Approximate values from a learned model for real and hypothetical materials

With ML-r²SCAN, we obtain for an AgCuO₆P₂(010) slab (P2₁/c) a surface energy of 0.43 J/m^2.
Calculations on Cr₂O₁₀P₃ (Pmma) with ML-r²SCAN+U (remark: without LO-TO splitting) yield a highest phonon wavenumber at q = 0 (without LO–TO splitting) of 1251 cm-1.
Calculations on B₂LiO₆Sc (P-1) with ML-r²SCAN yield an average lattice thermal conductivity κL at 300 K without isotope scattering (Boltzmann transport equation, r2SCAN) of 6.0 W/(m K).
With ML-r²SCAN+rVV10, we obtain for Pd(111) on SrO-ended SrTiO3(001) (cubic perovskite structure) (remark: this method failed a lab check) a work of separation (WoS) of 1.05 J/m^2.
Calculations on I4/mmm Ba2ZrO4(110) on Imma MgB7(010) with ML-r²SCAN+rVV10 (remark: this method failed a lab check) yield a work of interfacial separation of 1.92 J/m^2.
With ML-r²SCAN, we obtain for FeNb₅O₂₆Pu₃Rb₅ (C2/c) an εs of 18.4.
With ML-r²SCAN+rVV10, we obtain for 1L-h-BN in contact with Re(0001) a work per unit area to rigidly separate the interface of 0.89 J/m^2.
With ML-r²SCAN+rVV10 with HSE06 band edges, we obtain for N replacing S in KNdS₂ (R-3m) (growth conditions most conducive to defect formation) (remark: further charges may be stable) a formation energy with the Fermi level at midgap of 1.64 eV.